According to ML-DFT-HSE06, melt-quenched amorphous Sb<sub>24</sub>Ge<sub>23</sub>S<sub>53</sub> (remark: a learned potential made the glass) has a predicted electronic band gap ignoring tail states of 2.11 eV.